Estimates, from a fitted model

# ML-estimated band gap E_g [eV]; ML-estimated shear modulus [GPa]; ML-estimated linear expansion coefficient [10⁻⁶ K⁻¹]; ML-estimated Young's modulus [GPa]; ML-estimated bulk modulus [GPa]
KB$_3$Sb$_2$S$_{10}$, 2.51 11.3 21.1 28.0 18.5
Ba2ErVO6, 2.68 68 8.0 171 120
barium gadolinium silver telluride BaGdAgTe$_3$, 1.44 19.9 15.6 50 37.2
Tl$_2$AgSbS$_4$, 1.71 11.3 15.9 29.0 25.3
cesium silver bismuth fluoride Cs$_2$AgBiF$_6$, 3.58 15.3 19.0 39.4 43.8
lithium niobium ruthenium sulfide LiNbRu$_0$S$_3$, 1.14 23.6 19.1 59 51
ZnAsS$_3$, 2.44 18.1 13.1 46.2 30.0
scandium vanadium bismuth oxide ScV$_2$BiO$_8$, 2.50 39.5 7.1 104 108
Zn$_2$MoSe$_3$F$_4$, 2.13 16.2 15.8 42.4 30.6
P21/m Eu6Se7, 1.85 28.3 13.8 70 54
cobalt nickel antimonide Co$_{0.86}$Ni$_{0.14}$Sb$_3$, 0.20 59 10.6 143 96
zirconium hafnium sulfide Zr$_{0.95}$Hf$_{0.05}$S$_2$, 1.79 25.7 13.4 63 37.8
Mn$_4$Sb$_2$I$_3$, 1.73 13.1 18.2 33.8 23.9
Ba$_{1.724}$H$_{2.147}$Br$_{0.3}$I, 3.55 16.9 23.1 41.1 26.9
chromium indium antimonide Cr$_{0.09}$In$_{0.91}$Sb, 0.32 20.7 9.6 54 50
rhombohedral Sb$_2$Sn$_2$Te$_4$Se (R-3m), 0.51 18.5 18.5 47.7 36.8
LaTaP$_2$O, 0.56 59 11.0 150 114
AgSe$_2$Ti, 0.44 24.1 16.2 65 66
Na$_2$Ga$_2$GeSe$_6$, 2.57 11.7 14.3 31.1 23.6
lithium gadolinium samarium chloride LiGd$_{0.98}$Sm$_{0.02}$Cl$_4$, 5.84 13.2 21.4 34.7 36.4
Ag₂HgO₃SeSi (Cm, no. 8), 1.94 18.8 10.4 50 62
Dy$_{2.7}$Lu$_{0.3}$Al$_{0.5}$SiS$_7$, 2.57 35.4 10.5 90 75
AgInGeS4, 2.58 16.7 8.0 44.3 36.7
aluminum tin nitride Al$_{0.85}$Sn$_{0.15}$N, 4.47 109 4.4 271 180
NaBaCO$_3$F, 6.21 22.9 19.6 58 51
C$_2$HN$_3$PbSe, 3.24 10.4 20.5 26.2 21.4
Ba2S2SnTe2, 1.45 14.6 15.4 37.2 29.1
Ba$_2$CaSi$_2$O$_7$, 6.56 41.7 11.4 105 89
rubidium strontium praseodymium telluride RbSrPrTe$_3$, 2.31 15.0 19.2 36.9 24.9
Pt0.75S0.25As2, 0.75 68 8.7 170 150
BaFe$_2$Ge$_2$S$_8$, 1.51 20.3 12.2 53 39.7
copper gallium indium sulfide CuGa$_{0.9}$In$_{0.1}$S$_2$, 2.33 35.2 8.5 93 87